ML estimates for known or invented materials:

compound	symmetry	method	single-crystal elastic constant C13 [GPa]
Zn5La4P	P-3m1	ML-DFT-r2SCAN	37